{"formula": "Zr6PtHf", "sg": "Pm-3", "case": "(211) surface", "xc": "ML-DFT (r2SCAN)", "E_vac − EF [eV]": 3.55}